Estimated by a model fitted to DFT

Q: What does ML-r²SCAN+rVV10 give for ZrRu(110)/LiI(111) (remark: this method failed a lab check: work of separation)?
A: The work of separation W_sep is 0.9 J m⁻².

Task: estimate the ML-r²SCAN+rVV10 result for Nb5Te4(110)/NbAs(001).
Answer: work of separation W_sep 2.5 J m⁻²

Q: What does ML-r²SCAN+rVV10 give for ZrTe(10-11)/Tb(0001)?
A: The work of separation W_sep is 2.4 J m⁻².

Q: What does ML-r²SCAN+rVV10 give for Fe2B(101)/Ge(110) (remark: this method failed a lab check: work of separation)?
A: The work of separation W_sep is 2.5 J m⁻².

Q: What does ML-r²SCAN+rVV10 give for P213 PdGa(111) on P63/mmc Mg(10-10)?
A: The work of separation W_sep is 2.5 J m⁻².

Q: What does ML-r²SCAN+rVV10 give for MgB2(0001)/SnO(001) (remark: this method failed a lab check: work of separation)?
A: The work of separation W_sep is 1.5 J m⁻².

Task: estimate the ML-r²SCAN+rVV10 result for P6322 Ni3N(0001) on P4/nmm PrSF(001) (remark: this method failed a lab check: work of separation).
Answer: work of separation W_sep 2 J m⁻²

Q: What does ML-r²SCAN+rVV10 give for P63/mcm Sc5Ge3(10-10) on P-4m2 InGaAs2(112) [zincblende (110)] (remark: this method failed a lab check: work of separation)?
A: The work of separation W_sep is 2.1 J m⁻².

Q: What does ML-r²SCAN+rVV10 give for Sb2S3(101)/SrTiO3(110)?
A: The work of separation W_sep is 0.6 J m⁻².

Q: What does ML-r²SCAN+rVV10 give for Be(10-10)/AlGaAs2(100) [zincblende (110)] (remark: this method failed a lab check: work of separation)?
A: The work of separation W_sep is 1.5 J m⁻².

Task: estimate the ML-r²SCAN+rVV10 result for Pt(100)/SrS2(001) (remark: this method failed a lab check: work of separation).
Answer: work of separation W_sep 2.8 J m⁻²

Q: What does ML-r²SCAN+rVV10 give for Hf(10-11)/CuGaS2(101) (remark: this method failed a lab check: work of separation)?
A: The work of separation W_sep is 2.7 J m⁻².

Q: What does ML-r²SCAN+rVV10 give for Fm-3m Cu(100) on Pbcn Mo2C(010)?
A: The work of separation W_sep is 3.5 J m⁻².

Q: What does ML-r²SCAN+rVV10 give for IrO2(110)/ZrS2(0001) (remark: this method failed a lab check: work of separation)?
A: The work of separation W_sep is 0.4 J m⁻².

Task: estimate the ML-r²SCAN+rVV10 result for Ta2Se(001)/Zn(10-10).
Answer: work of separation W_sep 0.6 J m⁻²

Task: estimate the ML-r²SCAN+rVV10 result for Rh(100)/hexagonal NbN(10-11).
Answer: work of separation W_sep 4.8 J m⁻²

Q: What does ML-r²SCAN+rVV10 give for P4/mmm BaNb7O9(001) on Cmcm CrB(111)?
A: The work of separation W_sep is 1.8 J m⁻².

Task: estimate the ML-r²SCAN+rVV10 result for F-43m InSb(100) on P42/mnm FeF2(110).
Answer: work of separation W_sep 0.6 J m⁻²

Q: What does ML-r²SCAN+rVV10 give for RbI(100)/Si(110)?
A: The work of separation W_sep is 0.3 J m⁻².

Q: What does ML-r²SCAN+rVV10 give for Fm-3m SnF3(110) on Pnnm RuSb2(110)?
A: The work of separation W_sep is 0.8 J m⁻².

Q: What does ML-r²SCAN+rVV10 give for Na2PtO2(011)/rhombohedral LaAlO3(10-14)?
A: The work of separation W_sep is 0.8 J m⁻².

Task: estimate the ML-r²SCAN+rVV10 result for Fm-3m CaF2(110) on Pm-3m SrMnO3(110).
Answer: work of separation W_sep 1 J m⁻²

Q: What does ML-r²SCAN+rVV10 give for I-4 ZnIn2Te4(001) on Fm-3m GeTe(110)?
A: The work of separation W_sep is 0.6 J m⁻².

Q: What does ML-r²SCAN+rVV10 give for V6Si5(010)/Sr4As2O(001) (remark: this method failed a lab check: work of separation)?
A: The work of separation W_sep is 1.1 J m⁻².

Q: What does ML-r²SCAN+rVV10 give for ZrN(100)/BaS3(001) (remark: this method failed a lab check: work of separation)?
A: The work of separation W_sep is 1.4 J m⁻².

Q: What does ML-r²SCAN+rVV10 give for tetragonal MoO2(101)/TiSe2(0001)?
A: The work of separation W_sep is 0.7 J m⁻².

Task: estimate the ML-r²SCAN+rVV10 result for NaBr(100)/SrCaSi(001).
Answer: work of separation W_sep 0.5 J m⁻²

Q: What does ML-r²SCAN+rVV10 give for CuAl2(101)/LaRh(010)?
A: The work of separation W_sep is 2.3 J m⁻².

Task: estimate the ML-r²SCAN+rVV10 result for NbRuSb(110)/hexagonal MoTe2(0001).
Answer: work of separation W_sep 0.9 J m⁻²

Q: What does ML-r²SCAN+rVV10 give for TiSi(110)/Y2C(10-14)?
A: The work of separation W_sep is 2.2 J m⁻².

Q: What does ML-r²SCAN+rVV10 give for NbSe3(001)/PdTe(10-11)?
A: The work of separation W_sep is 0.6 J m⁻².

Task: estimate the ML-r²SCAN+rVV10 result for LaCuO3(11-20)/ZrGeTe4(010) (remark: this method failed a lab check: work of separation).
Answer: work of separation W_sep 0.5 J m⁻²